According to ML-DFT (r2SCAN), trigonal LaRuBC (P-3m1) has a bulk modulus of 166 GPa.
According to ML-DFT (r2SCAN), the crystalline Mo3WC4–amorphous Al2O3 interface (remark: a learned potential made the glass; this method failed a lab check) has an effective work function of 4.23 eV.
According to ML-DFT (r2SCAN), trigonal Sc4Cr2O9 (P-3c1) (remark: without LO-TO splitting) has a top optical phonon of 693 cm-1.
According to ML-DFT (r2SCAN), GaVO3 (R3c) has a shear modulus of 86 GPa.
According to ML-r2SCAN+rVV10, the (310) surface plane of orthorhombic Th7Nb7Al14C (Pnma) has a work function of 3.75 eV.
At the ML-DFT (r2SCAN) level, Hf3Si2 on β-Ga2O3(-201) shows an interface energy of -2.87 J/m².
At the ML-r2SCAN with HSE06 band edges level, the point defect C_O in monoclinic strontium dialuminate (C2/c) (remark: further charges may be stable) shows a transition level above valence band (0/-1) of 3.00 eV.
At the ML-DFT (r2SCAN) level, orthorhombic Tl2As2S6 (Immm) (remark: without LO-TO splitting) shows a top optical phonon of 462 cm-1.
At the ML-DFT (r2SCAN) level, the FeCo2Ga/Cd2SeTe(001) metal-semiconductor junction shows an interface energy of 1.77 J/m².
At the ML-r2SCAN+rVV10 level, amorphous Hf60Y17Si15Zr8 oxide (remark: a learned potential made the glass) shows a formation energy of -3.64 eV/atom.
According to ML-BEEF-vdW, on RPBE's structures, the (100) surface plane of tetragonal La4ZnAl3 (P4/mmm) has an adsorption energy of H by BEEF-vdW of -0.61 eV.
According to ML-r2SCAN+rVV10, amorphous Si83Al17 oxynitride with 40% N (remark: a learned potential made the glass) has a density of 2.73 g/cm³.
At the ML-r2SCAN+rVV10 level, glassy P17.1Hf13.4O69.5 (remark: a learned potential made the glass) shows a Young's modulus of 72 GPa.
According to an ML model of the study of adsorption in HSE06+D4 (starting from r2SCAN's structures), the (012) surface of Cs2AgTaS4 (Fddd) has an adsorption energy of O by HSE06+D4 of 1.91 eV.
At the ML-r2SCAN+rVV10 level, RbNa2Au3As2 (R-3m) shows a mean lattice thermal conductivity with one isotope of each element at 300 K by the Boltzmann equation in r2SCAN of 0.76 W/(m K).
According to ML-hybrid DFT (HSE06), glassy GaGeSe (atomic ratio Ga:Ge:Se = 15:35:50) (remark: a learned potential made the glass) has a predicted gap without tail states of 1.95 eV.